Estimates, from a fitted model

ML-estimated band gap energy [electron volts]
NiAs₂S₄ (No. 14) | 1.28
RbTi₀.₃₂V₃.₆₈O₁₀ | 1.88
Mn₀.₁₅Zn₀.₈₅SiN₂ | 3.93
Ni₀.₉₅Al₀.₀₅O | 3.87
Li₃InN₂ | 2.12
LiTiH₄N₃ | 3.10
CsLa0.95Sc0.05BeTe3 (Cmcm) | 2.05
SnO₁.₆Se₀.₄ | 2.34
Li0.27Fe1.73OHSe | 1.32
Li₂HgTe₂ | 1.26
In₂GaBiO₆ | 2.76
Ga₁.₈Ag₀.₅₃Se₂.₄₇ | 1.87
K₂.₇Na₀.₃Al₂P₃O₁₂ | 7.34
MnAg₂P₂S₆ | 2.29
Sr₇As₆WCl₂O₂₄ | 4.30
Cs₂Hg₃(GeS₄)₂ | 2.80
Sb0.98Na0.02FeO3 (R3c) | 1.91
Ga₁.₉₈MgSn₀.₀₂Se₄ | 2.81
CdSe₀.₁₁S₀.₈₉ | 2.26
Na₄.₂Tl₂.₈Au₅S₆ | 1.98
CoPSe | 0.43
Li1.2512Ni0.79NO0.1088 | 0.99
Cu₀.₆₄₅Ga₀.₄₃₀₅In₀.₁₈₄₅Ge₀.₃₈S₂ | 2.19
MnP₀.₂₅I₀.₇₅S₃ | 1.90
MgZn₂Cr₄Ni₂S₁₁ | 1.05
Ti₀.₀₃Ge₂.₉₇Bi₃O₁₀.₅ (No. 12) | 3.42
Zn₂H₆B₆ClN₉ | 4.70
In₂MoO₆ | 3.00
La₃Mn₉P₇O₁₉ | 3.63
K₃Ba₂NaSe₅ | 2.32
Si₀.₆₆Ge₀.₃₄Ru | 0.25
LiAsBr4 (P2/c) | 2.85